ML estimates for known or invented materials:

When the TiRu(110)/CaBr2(110) interface is calculated with ML-r2SCAN+rVV10 with HSE06 band edges (remark: this method failed a lab check), the φBn is 2.05 eV.

When V(110) on Mo2N(001) (anti-anatase structure) is calculated with ML-r2SCAN+rVV10 (remark: this method failed a lab check), the work of separation W_sep is 4.90 J m-2.

We ran ML-DFT (r2SCAN) on Mn5Nb (C2/m) and found that its predicted band gap is 0.00 eV.

When La4CPF2 (P2/m) is calculated with ML-DFT (r2SCAN), the plasma energy is 3.38 eV.

We ran ML-DFT (r2SCAN) on ErCrFeSi2(110) surface (Cmme) and found that its WF is 3.68 eV.

When the Sr0.8Mg0.2O–MoS2 monolayer interface is calculated with ML-r2SCAN with hybrid band edges (remark: a learned potential made the glass; this method failed a lab check), the electron injection barrier is 3.09 eV.

When GaTi2N (Cmmm) is calculated with ML-DFT (r2SCAN), the mean linear CTE at room temperature is 8.1 ppm/°C.

When La4CoIn3 (P4/mmm) is calculated with ML-DFT (r2SCAN), the incompressibility is 50.2 GPa.

We ran ML-r2SCAN+rVV10 on Fm-3m Pt(111) on Pn-3m Cu2O(111) (remark: this method failed a lab check) and found that its work of separation W_sep is 2.37 J m-2.

When Li3MgBe2P3 (I4mm) is calculated with ML-HSE06 with spin-orbit coupling, the predicted band gap is 1.50 eV.

We ran ML-r2SCAN+rVV10 on KCaAs(001) surface (C2/m) and found that its valence band maximum below the vacuum level is 2.56 eV.

When Zn and Zr on each other's sites in Zr5Zn3O2 (Cmce) (charge: 0) is calculated with ML-r2SCAN+U, the total energy change on exchanging the positions of two nearby atoms is 2.49 eV.

When amorphous Tm0.9Zr0.1O1.55 on InP is calculated with ML-r2SCAN with hybrid band edges (remark: a learned potential made the glass; this method failed a lab check; 4f levels left out), the electron injection barrier is 2.43 eV.

We ran ML-r2SCAN+rVV10 on R-3m KPrS2(10-14) on R-3m NaTmS2(10-14) (remark: this method failed a lab check) and found that its work of separation W_sep is 1.10 J m-2.

When AlCoSiSn (P63/mmc) is calculated with ML-DFT (r2SCAN) (remark: without LO-TO splitting), the top zone-centre optical mode is 405 1/cm.

We ran ML-r2SCAN+rVV10 on Pd2AlAu (R-3m) and found that its shear modulus G is 48.6 GPa.

We ran ML-DFT (r2SCAN) on Mn11Pt (Immm) and found that its plasma energy is 3.20 eV.

When K2PtAs2Se6 (P-3) is calculated with ML-hybrid DFT (HSE06), the high-frequency dielectric constant is 7.63.

We ran ML-r2SCAN with HSE06 band edges on Nb3Sn on CdSe(0001) (remark: this method failed a lab check) and found that its φBn is -0.32 eV.

When La4SiPBi2 (P2/m) is calculated with ML-r2SCAN+rVV10, the predicted band gap is 0.00 eV.

We ran ML-HSE06 + spin-orbit coupling on In0.75Al0.1875Ga0.0625As/Al0.125Ga0.875Sb on GaSb(001) (remark: this method failed a lab check) and found that its valence-band edge of In0.75Al0.1875Ga0.0625As above that of Al0.125Ga0.875Sb is -0.54 eV.

When a RhSi(110)/SrCO3(101) junction is calculated with ML-r2SCAN+rVV10 (remark: this method failed a lab check), the work of separation W_sep is 0.62 J m-2.

When Rb(HF)(H2PO4) (I4mm) is calculated with ML-DFT (r2SCAN), the formation energy per atom is -1.90 eV per atom.

We ran ML-DFT (r2SCAN) on GaAlS3 (Pnma) and found that its incompressibility is 43.3 GPa.

We ran ML-DFT (r2SCAN) on Ba3Hf3Sn7B3 (Cm) and found that its formation energy per atom is -0.47 eV per atom.

When Mg2NbIr2 (Cmmm) is calculated with ML-DFT (r2SCAN), the incompressibility is 123 GPa.

When amorphous Ti57Ta23Fe10Nb10 oxide is calculated with ML-r2SCAN+rVV10 (remark: a learned potential made the glass), the elastic modulus (E) is 105 GPa.

When AlPOx glass (Al:P = 86:14) is calculated with ML-DFT (r2SCAN) (remark: a learned potential made the glass), the static relative permittivity is 7.44.

We ran ML-r2SCAN with HSE06 band edges on Nb3Te on an O-terminated diamond(001) substrate (remark: this method failed a lab check) and found that its φBn is 3.18 eV.

When HfW2 on a GaN(000-1) substrate is calculated with ML-r2SCAN with HSE06 band edges (remark: this method failed a lab check), the φBn is 0.52 eV.

We ran ML-r2SCAN+U on Ca2NbCr5Ge2O16 (P21/c) and found that its average electron effective mass is 5.1 m_e.

We ran ML-r2SCAN+rVV10 on NbHfOx glass (Nb:Hf = 86:14) (remark: a learned potential made the glass) and found that its dens. is 4.71 g cm⁻³.